Estimated by a model fitted to DFT

Within ML-estimated r2SCAN+rVV10, Ga(001) (Cmce)/IrGe(001) (Pnma) is found to have an interfacial work of separation of 2.2 J m⁻².
CoB(001) (Pnma)/Nb2C(100) (Pnma) was studied in ML-estimated r2SCAN+rVV10, where its interfacial work of separation equals 5.5 J m⁻².